Estimates, from a fitted model

Columns: ML-estimated band gap E_g [eV]; ML-estimated ΔH_f [eV/atom]; ML-estimated average volume per atom [Å³]; ML-estimated shear modulus [GPa]
C$_{0.95}$N$_{0.05}$ is 1.8, 0.05, 9.03, 92
K$_{2.9}$Na$_{0.1}$BaCu$_7$S$_6$ is 1.6, -0.89, 20.3, 21.0
La$_{1.8}$Bi$_{1.2}$AlCrS$_7$ is 1.2, -1.45, 22.6, 27.7
Pr2PdBr8 is 1.9, -1.72, 30.5, 10.1
Al$_{1.4}$Sb$_{0.6}$Te$_{0.3}$ is 1.4, -0.25, 27.0, 25.7
strontium scandium selenide (SrSc$_2$Se$_4$) is 1.8, -2.04, 24.4, 32.0
Mn$_{0.16}$Zn$_{0.84}$SiN$_2$ is 3.9, -1.01, 10.79, 106
V0.92As0.276Sb0.644O4 is 2.3, -1.98, 12.88, 43.0